Task: estimate the ML model of a learned potential result for amorphous GaGeTeSe (atomic ratio Ga:Ge:Te:Se = 10:38:29:23).
Answer: specific mass 5.06 g cm⁻³

Q: What does an ML model of a learned potential give for amorphous Sb21Ge22Se57?
A: The specific mass is 4.80 g cm⁻³.

Q: What does an ML model of a learned potential give for amorphous Ge24S76?
A: The specific mass is 2.27 g cm⁻³.

Task: estimate the ML model of a learned potential result for amorphous GaGeAsS (atomic ratio Ga:Ge:As:S = 16:5:9:70).
Answer: specific mass 2.75 g cm⁻³

Task: estimate the ML model of a learned potential result for amorphous Si55Al41Y4 oxynitride with 24% N.
Answer: specific mass 2.81 g cm⁻³

Task: estimate the ML model of a learned potential result for amorphous Si–Sr–Sc–O (21.8 at.% Si, 13.4 at.% Sr, 3.1 at.% Sc and 61.7 at.% O).
Answer: specific mass 3.26 g cm⁻³

Task: estimate the ML model of a learned potential result for amorphous Si59La41 oxide.
Answer: specific mass 4.11 g cm⁻³

Q: What does an ML model of a learned potential give for amorphous Si–Al–Sr–O (20.8 at.% Si, 12.4 at.% Al, 3.3 at.% Sr and 63.5 at.% O)?
A: The specific mass is 2.58 g cm⁻³.

Task: estimate the ML model of a learned potential result for amorphous Si63Sr29Al5La3 oxide.
Answer: specific mass 3.13 g cm⁻³

Q: What does an ML model of a learned potential give for amorphous GeSbTe (atomic ratio Ge:Sb:Te = 19:12:69)?
A: The specific mass is 5.61 g cm⁻³.

Q: What does an ML model of a learned potential give for amorphous GaTe (atomic ratio Ga:Te = 13:87)?
A: The specific mass is 5.62 g cm⁻³.

Task: estimate the ML model of a learned potential result for amorphous GaGeSb (atomic ratio Ga:Ge:Sb = 38:16:46).
Answer: specific mass 5.31 g cm⁻³

Task: estimate the ML model of a learned potential result for amorphous Si–Al–Y–O (26.7 at.% Si, 6.2 at.% Al, 1.7 at.% Y and 65.3 at.% O).
Answer: specific mass 2.38 g cm⁻³

Task: estimate the ML model of a learned potential result for amorphous La–Si–Sr–Y–O–N (20.3 at.% La, 11.4 at.% Si, 5.3 at.% Sr, 3.7 at.% Y, 50.5 at.% O and 8.9 at.% N).
Answer: specific mass 5.10 g cm⁻³

Q: What does an ML model of a learned potential give for amorphous Si–Sc–O–N (28.2 at.% Si, 11 at.% Sc, 36.5 at.% O and 24.3 at.% N)?
A: The specific mass is 2.96 g cm⁻³.

Q: What does an ML model of a learned potential give for amorphous Y44Se33Al16Ti7 oxynitride with 30% N?
A: The specific mass is 4.61 g cm⁻³.

Task: estimate the ML model of a learned potential result for amorphous SiAsS (atomic ratio Si:As:S = 9:11:80).
Answer: specific mass 2.11 g cm⁻³

Q: What does an ML model of a learned potential give for amorphous Si–La–Mg–O (24 at.% Si, 8.9 at.% La, 2.9 at.% Mg and 64.2 at.% O)?
A: The specific mass is 3.41 g cm⁻³.

Q: What does an ML model of a learned potential give for amorphous Si–La–Mg–O–N (29.6 at.% Si, 4.9 at.% La, 3.4 at.% Mg, 45.9 at.% O and 16.1 at.% N)?
A: The specific mass is 3.17 g cm⁻³.

Task: estimate the ML model of a learned potential result for amorphous Si–Ta–Al–O–N (22.5 at.% Si, 6.9 at.% Ta, 5.2 at.% Al, 55.5 at.% O and 9.8 at.% N).
Answer: specific mass 3.50 g cm⁻³

Task: estimate the ML model of a learned potential result for amorphous GaAsSeS (atomic ratio Ga:As:Se:S = 4:55:22:19).
Answer: specific mass 4.04 g cm⁻³

Task: estimate the ML model of a learned potential result for amorphous GaGeSbSe (atomic ratio Ga:Ge:Sb:Se = 15:31:20:34).
Answer: specific mass 5.08 g cm⁻³

Q: What does an ML model of a learned potential give for amorphous Si–Mg–O–N (32.5 at.% Si, 2.4 at.% Mg, 60.5 at.% O and 4.6 at.% N)?
A: The specific mass is 2.31 g cm⁻³.

Q: What does an ML model of a learned potential give for amorphous Si72Ir28 oxide?
A: The specific mass is 3.08 g cm⁻³.